compound & symmetry & theory & effective mass of electrons [m_0] \\
\hline
monoclinic BiTlP₂Se₆ & P2₁ & ML-r2SCAN+rVV10 & 1.0 \\